Approximate values: calculated results with some random noise added.

We report the approximate r2SCAN+rVV10 with HSE06 band edges electron barrier from Cu₂WS₄ into SnS for a tin monosulfide/copper tungsten sulfide heterobilayer as about 1.1 eV.
Within the approximate r²SCAN approximation, the energy of the highest-lying transition state in which the impurity atom moves for vacancy-mediated S diffusion on the Si sublattice in diamond-cubic Si (q = +1, unpaired electrons: 1) (remark: The lowest form's or the saddle's largest moves, in the smaller cell and then in HSE06, add up to over 0.8 Å, so HSE06's value is less sure) takes the value about 1.83 eV.
Approximate HSE predicts the E_c − ε(3-/2-) for a B–Ti defect pair (B(Mg)–Ti(Mg)) in rock-salt MgO (remark: B_Mg–Ti_Mg(-2) has rearranged away from the named sites; the host may rearrange around B_Mg–Ti_Mg(-2); some electrons of B_Mg–Ti_Mg(-2) may be the host's own; B_Mg–Ti_Mg(-3) can rearrange into a lower defect; B_Mg–Ti_Mg(-3) has rearranged away from the named sites; the host may rearrange around B_Mg–Ti_Mg(-3); some electrons of B_Mg–Ti_Mg(-3) may be the host's own; B_Mg–Ti_Mg can rearrange into a lower defect) to be about 0.30 eV.
With the approximate r2SCAN+rVV10 functional, the interface separation energy for R3̄m yttrium oxyfluoride (0001)/Pm3̄m Na₃OCl (100) works out to about 1.18 J/m2.
The approximate HSE functional places the pairing energy for neutral defects (positive if bound) for a Be–S defect pair (Be(B)–S(N)) in cubic BN at 6.45 eV.
Property: pairing energy for neutral defects (positive if bound); system: an As–vacancy defect pair (As(N)–V(Ga)) in wurtzite GaN (P6₃mc) (remark: As_N–v_Ga(0) can rearrange into a lower defect; As_N–v_Ga can rearrange into a lower defect); approximate HSE value: about 3.8 eV.
[approximate r²SCAN] The three-dimensional migration energy for vacancy-mediated Si diffusion on the Ni sublattice in fcc Ni is about 1.06 eV.
For reference, the approximate r²SCAN upper limit of the migration energy within the (1 0 0) plane for vacancy-mediated La diffusion on the Hf sublattice in monoclinic HfO₂ (q = -5) is about 3.64 eV.
For the three-dimensional migration energy of Ptᵢ diffusion in ordered zinc-blende InGaAs₂ (q = 0), approximate r²SCAN yields about 0.72 eV.
We consider In replacing Ge or Si at the interface between Si₀.₇₅Ge₀.₂₅ and the Si(001) substrate (1.69×10¹⁴ cm⁻²) (remark: the alloy is an ordered stand-in), for which the approximate r²SCAN energy of segregation to the interface from within Si₀.₇₅Ge₀.₂₅ is about 0.08 eV.
Approximate r2SCAN+rVV10 with HSE06 band edges predicts the electron barrier from In₂Se₃-tet into WSi₂N₄ for a WSi₂N₄/In2Se3-tet heterobilayer to be about 1.03 eV.
Turning to a C–O defect pair (C(Si)–Oᵢ) in α-quartz SiO₂ (remark: the host may rearrange around C_Si–O_i(+2)), the approximate PBE0 ε(+/2+) − E_v amounts to 0.8 eV.
Turning to a Mg–vacancy defect pair (Mg(Ga)–V(N)) in wurtzite GaN, the approximate HSE metastable E_c − ε(0/+) amounts to about 2.07 eV.
When a Hf–vacancy defect pair (Hf(In)–V(O)) in bixbyite In₂O₃ is treated with approximate HSE, the pairing energy for Fermi level in the middle of the gap (positive if bound) is -1.27 eV.
System: a Sn–N defect pair (Sn(Hf)–Nᵢ) in monoclinic HfO₂ (remark: N_i can rearrange into a lower defect); functional: approximate r²SCAN; pairing energy for (Sn(Hf)-Nᵢ)²⁺ from Sn(Hf)⁰ + Nᵢ²⁺ (positive if bound): about 0.05 eV.
Going by approximate r²SCAN, the metastable ε(2+/3+) − E_v for C on O's site next to Sn on Ga's site in beta-Ga2O3 (C2/m) should be 1.60 eV.
In the case of Sn replacing Ge or Si at the interface between Si₀.₅Ge₀.₅ and the Si(111) substrate (1.95×10¹⁴ cm⁻²) (remark: the alloy is an ordered stand-in), the change in the band offsets of Si₀.₅Ge₀.₅ relative to Si from approximate r²SCAN is 0.0 eV.
